Machine-learning estimates, not calculations

bixbyite In2O3, interstitial F and the As_In substitutional defect on neighbouring sites / estimated HSE06 / binding energy associated with As_In(+2) + F_i(0) → As_In–F_i(+2) 0.33 eV
α-GaN, nearest-neighbour pair of Cu at an interstitial site and a vacant N site / surrogate HSE06 / binding energy of the complex formed via v_N(0) + Cu_i(+1) → v_N–Cu_i(+1) 1.47 eV
alpha-Al2O3, Hf-on-Al substitution adjacent to Y occupying one Al site / ML-HSE06 / binding energy (positive if they attract) (Fermi level at mid-gap) 0.19 eV
quartz (SiO2) (space group P3221), complex of a single As atom replacing O and a single Sn atom replacing Si at nearest-neighbour separation / surrogate HSE06 / pair binding energy at total charge -2 -0.41 eV
4H-SiC (space group P63mc), complex of bismuth in place of one silicon atom and a phosphorus atom occupying a carbon site / estimated HSE06 / reaction energy gain for Bi_Si(+1) + P_C(+1) → Bi_Si–P_C(+2) -0.66 eV
β-Si3N4, C occupying one N site in the first coordination shell of one C atom in an interstitial position / estimated HSE06 / binding energy (attraction positive) for C_N(0) + C_i(+1) → C_N–C_i(+1) 3.08 eV
HfZrO4 (space group Pc), Br_O-Sc_Hf complex, an ordered alloy / estimated HSE06 / binding energy of the +3 complex 0.84 eV
monoclinic HfO2, Ba_Hf-Li_Hf complex / estimated HSE06 / binding energy of the complex formed via Ba_Hf(-2) + Li_Hf(-1) → Ba_Hf–Li_Hf(-3) 1.66 eV
2H-WS2 (space group P63/mmc), nearest-neighbour pair of the Ga-on-W substitution and a vacant W site / ML-estimated HSE06 / binding energy, neutral complex from neutral partners 1.13 eV
monoclinic ZrO2 (space group P21/c), 1NN complex of an interstitial Li atom with the O interstitial / ML-estimated HSE06 / energy lowering upon pairing, Li_i(+1) + O_i(-2) → Li_i–O_i(-1) 0.85 eV
w-AlN, interstitial Be atom next to interstitial Cr / surrogate HSE06 / binding energy (positive if they attract) (between neutral defects) 0.99 eV
B3 AlAs, molybdenum replacing an aluminum atom paired with an extra, interstitial sodium atom / ML-predicted HSE06 / binding energy (attraction positive) for Mo_Al(+1) + Na_i(+1) → Mo_Al–Na_i(+2) -0.15 eV